According to ML-HSE06, a (110)-oriented surface of strontium molybdate(VI) (SrMoO₄) (I4₁/amd) (from the bulk band edges) has a valence band maximum below the vacuum level of 8.81 eV. According to ML-r²SCAN+rVV10, the (0001) Nb₃Br₇Cl surface (P3m1) (from the bulk band edges) has a valence band maximum below the vacuum level of 5.04 eV. At the ML-HSE06 level, a (11-1)-oriented surface of calcium metavanadate (CaV₂O₆) (C2/m) (from the bulk band edges) shows a valence band maximum below the vacuum level of 9.38 eV. According to ML-r²SCAN+rVV10, the (001) surface of (H3O)CaCl3 (Pnma) (from the bulk band edges) has a valence band maximum below the vacuum level of 7.84 eV. At the ML-r²SCAN+rVV10 level, the (102) Sn₂Zn₂TlCs₂Cl₁₁ surface (I4/mcm) (from the bulk band edges) shows a valence band maximum below the vacuum level of 6.41 eV. At the ML-HSE06 level, a (110)-oriented surface of lanthanum stannate (La₂Sn₂O₇) (C2/m) (from the bulk band edges) shows a valence band maximum below the vacuum level of 7.30 eV. At the ML-r²SCAN level, the (02-1) AcGe₃P₃Ru surface (P-1) (from the bulk band edges) shows a valence band maximum below the vacuum level of 4.42 eV. According to ML-r²SCAN+rVV10, the (0001) Ca₅As₃H surface (P6₃/mcm) (from the bulk band edges) has a valence band maximum below the vacuum level of 2.27 eV. According to ML-HSE06, the (30-1) surface of Mg2Si2NP3 (C2) (from the bulk band edges) has a valence band maximum below the vacuum level of 5.92 eV. At the ML-r²SCAN level, the (12-2) C₁₁H₉CdN₇O₄ surface (P-1) (from the bulk band edges) shows a valence band maximum below the vacuum level of 6.52 eV. According to ML-r²SCAN+U, the (210) AlTl₅O₄ surface (Pmn2₁) (from the bulk band edges) has a valence band maximum below the vacuum level of 4.82 eV. According to ML-r²SCAN, the (10-6) surface of KGeClF2 (P21/m) (from the bulk band edges) has a valence band maximum below the vacuum level of 6.06 eV. According to ML-r²SCAN, the (13-1) Ga₂Zn₂S₅ surface (C2) (from the bulk band edges) has a valence band maximum below the vacuum level of 6.59 eV. According to ML-r²SCAN, the (20-1) surface of LiErP4O12 (C2/c) (from the bulk band edges) (remark: 4f levels left out) has a valence band maximum below the vacuum level of 9.61 eV. At the ML-r²SCAN level, the (100) surface of La8Si3Sn3O24 (I4mm) (from the bulk band edges) shows a valence band maximum below the vacuum level of 5.58 eV. At the ML-HSE06 level, the (001) surface of Ba3Al2Sb4 (Pnma) (from the bulk band edges) shows a valence band maximum below the vacuum level of 3.80 eV. According to ML-r²SCAN+rVV10, the (0001) surface of Ta2Cr2O11 (R-3m) (from the bulk band edges) has a valence band maximum below the vacuum level of 8.94 eV. At the ML-r²SCAN+U level, the (010) surface of ZnMoO4 (P2/c) (from the bulk band edges) shows a valence band maximum below the vacuum level of 7.40 eV. According to ML-r²SCAN, the (010) surface of SrNbF7 (P21/m) (from the bulk band edges) has a valence band maximum below the vacuum level of 9.88 eV. According to ML-HSE06, the (100) TiNa₂Te₃ surface (C2/m) (from the bulk band edges) has a valence band maximum below the vacuum level of 4.14 eV. According to ML-r²SCAN+rVV10, the (001) PdC₂O₆ surface (P2₁/c) (from the bulk band edges) has a valence band maximum below the vacuum level of 8.27 eV. According to ML-HSE06, the (110) normal spinel manganese gallium oxide surface (from the bulk band edges) has a valence band maximum below the vacuum level of 6.64 eV. At the ML-r²SCAN+rVV10 level, the (20-1) C₁₁H₁₀N₂O₂ surface (P2₁) (from the bulk band edges) shows a valence band maximum below the vacuum level of 5.47 eV. At the ML-r²SCAN+rVV10 level, the (101) surface of GdSeI (Pnma) (from the bulk band edges) shows a valence band maximum below the vacuum level of 6.38 eV. At the ML-r²SCAN level, the (0001) MoB₂S₄ surface (P-6) (from the bulk band edges) shows a valence band maximum below the vacuum level of 5.45 eV. At the ML-HSE06 level, the (112) Mg₃MnTe₄ surface (I-42m) (from the bulk band edges) shows a valence band maximum below the vacuum level of 6.42 eV. At the ML-HSE06 level, the (102) Hg₆AgGa₃Li₂Se₁₂ surface (I-42d) (from the bulk band edges) shows a valence band maximum below the vacuum level of 6.01 eV. According to ML-r²SCAN, the (10-11) RuRaF₆ surface (R-3m) (from the bulk band edges) has a valence band maximum below the vacuum level of 6.04 eV. At the ML-r²SCAN level, the (100) ScDy₃S₆ surface (Ia-3) (from the bulk band edges) (remark: 4f levels left out) shows a valence band maximum below the vacuum level of 5.81 eV. At the ML-r²SCAN level, the (0001) NaScO₂ surface (R-3m) (from the bulk band edges) shows a valence band maximum below the vacuum level of 2.36 eV. At the ML-r²SCAN+rVV10 level, the (101) Al₂Se₂S surface (Immm) (from the bulk band edges) shows a valence band maximum below the vacuum level of 6.21 eV. According to ML-HSE06, the (110) HgMg₇Te₈ surface (F-43m) (from the bulk band edges) has a valence band maximum below the vacuum level of 6.18 eV.